{"compound": "SrIr4Zn8", "space_group": "I4/mmm", "method": "ML-r2SCAN meta-GGA", "predicted band gap [eV]": 0.00}
{"compound": "GdRu4Ga4", "space_group": "No. 142", "method": "ML-r2SCAN meta-GGA", "predicted band gap [eV]": 0.00}
{"compound": "SrHg8Zn7O16", "space_group": "No. 12", "method": "ML-r²SCANh", "predicted band gap [eV]": 2.27}
{"compound": "Ti3Fe4Si", "space_group": "No. 229", "method": "ML-r2SCAN meta-GGA", "predicted band gap [eV]": 0.00}